Learned estimates of DFT results for materials that may not exist (not first-principles results):

- ZnSn3Se4 in Pm: ML-DD-r²SCANH with spin-orbit coupling excess of the smallest direct bandgap over the fundamental bandgap at the DD-r2SCANH level 0.250 eV
- strontium calcium tin nitride (Sr2Ca3Sn2N6) in C2/c, monoclinic: ML-DD-r²SCANH with spin-orbit coupling excess of the smallest direct bandgap over the fundamental bandgap at the DD-r2SCANH level 0.004 eV
- CsLi2Sc4SbS9 in Ibca: ML-DD-r²SCANH with spin-orbit coupling excess of the smallest direct bandgap over the fundamental bandgap at the DD-r2SCANH level 0.107 eV
- O12Te3Y2 in R-3c, rhombohedral: ML-DD-r²SCANH with spin-orbit coupling excess of the smallest direct bandgap over the fundamental bandgap at the DD-r2SCANH level 0.000 eV
- CsLuMgS3 in Cmcm: ML-DD-r²SCANH with spin-orbit coupling excess of the smallest direct bandgap over the fundamental bandgap at the DD-r2SCANH level 0.126 eV
- AlB2BiO6 in R-3, rhombohedral: ML-DD-r²SCANH with spin-orbit coupling excess of the smallest direct bandgap over the fundamental bandgap at the DD-r2SCANH level 0.119 eV
- B2Ga4O9 in P-3c1, trigonal: ML-DD-r²SCANH with spin-orbit coupling excess of the smallest direct bandgap over the fundamental bandgap at the DD-r2SCANH level 0.108 eV
- sodium strontium niobium oxide (NaSr3NbO6) in R-3c, rhombohedral: ML-DD-r²SCANH with spin-orbit coupling excess of the smallest direct bandgap over the fundamental bandgap at the DD-r2SCANH level 0.014 eV